| formula | space group | functional | result |
|---|---|---|---|
| FeCo2N | R3m | ML-r2SCAN | mean linear thermal expansion at 300 K 10 ppm/K |
| LiAl(CN<sub>2</sub>)<sub>2</sub> | I4/m | ML-r2SCAN, quasi-harmonic to first order | mean linear thermal expansion at 300 K by r2SCAN 11 10⁻⁶/K |
| Sc<sub>2</sub>Ni<sub>4</sub>GeP<sub>3</sub> | P4mm | ML-r2SCAN, quasi-harmonic to first order | mean linear thermal expansion at 300 K by r2SCAN 13 10⁻⁶/K |
| BaZrN2 | P4/nmm | ML-r2SCAN | mean linear thermal expansion at 300 K 8 ppm/K |